These calculated values have been blurred a little, so none is exact

When Ba on Hf's site next to W on Hf's site in monoclinic HfO2 (P21/c) is calculated with approximate HSE06 (remark: the host may rearrange around Ba_Hf–W_Hf(+2)), the transition level above valence band (+2/+1) is 0.34 eV.

When Li on Ga's site next to Mg on Ga's site in wurtzite GaN (P63mc) is calculated with approximate HSE06, the transition level above valence band (-2/-3) is 2.18 eV.

When the V_Al–H_i center in alpha-aluminum oxide (R-3c, #167) is calculated with approximate HSE06 (remark: the host may rearrange around v_Al–H_i(-4); v_Al–H_i(-4) may not be converged; v_Al can rearrange into a lower defect), the binding energy (positive if they attract) (v_Al(-3) + H_i(-1) → v_Al–H_i(-4)) is -0.68 eV.